{"formula": "orthorhombic OsBaAs2", "sg": "#42", "xc": "ML-r²SCAN", "maximum plasma energy ħω_p [eV]": 2.1}
{"formula": "trigonal Mo2VSi2N6", "sg": "#164", "xc": "ML-r²SCAN", "maximum plasma energy ħω_p [eV]": 2.2}